## Cu2 Ge4 Zr3 (P2₁/c)
ML-DFT-r2SCAN results
interband part of Im ε(ω) at a photon energy of 5 eV: 12.3

## Al1 Pt1 Si1 (F4̄3m)
ML-DFT-r2SCAN results
interband part of Im ε(ω) at a photon energy of 5 eV: 8.01

## In5 Se1 (Cmmm)
ML-DFT-r2SCAN results
interband part of Im ε(ω) at a photon energy of 5 eV: 2.99

## N10 Sc2 Zr7 (R3̄m)
ML-DFT-r2SCAN results
interband part of Im ε(ω) at a photon energy of 5 eV: 6.49

## Ca2MgPt4Ga3 (P-4m2)
ML-DFT-r2SCAN results
interband part of Im ε(ω) at a photon energy of 5 eV: 5.29

## Ag3 Ba2 Ga4 Pt1 (P4̄m2)
ML-DFT-r2SCAN results
interband part of Im ε(ω) at a photon energy of 5 eV: 5.37

## B1 In1 Pd2 (Pmmn)
ML-DFT-r2SCAN results
interband part of Im ε(ω) at a photon energy of 5 eV: 7.38

## Ag3 Br2 Cl2 (P1̄)
ML-r²SCAN+rVV10 results
interband part of Im ε(ω) at a photon energy of 5 eV: 2.60